Formula & Space group & Functional & Result \\
\hline
NiOs$_2$V & Fm-3m & ML-r²SCAN & bulk elastic modulus 321 GPa \\
CoAl on GaN(0001) & - & ML-r²SCAN & interfacial energy γ 1.31 J m-2 \\
Ag$_5$Mg$_4$ & P6$_3$/mmc & ML-r²SCAN & formation enthalpy -0.14 eV per atom \\
Co$_5$U & R-3m & ML-r²SCAN & shear modulus of elasticity 54 GPa \\